# Estimates from a network trained on simulations for known or invented materials (not first-principles results)

With ML-DFT (r2SCAN), we obtain for VSn2YLa12O24 (space group R-3) a m_e* of 18 m0.
Calculations on Be2Si5O12 (space group C2) with ML-DFT (r2SCAN) yield a m_e* of 0.5 m0.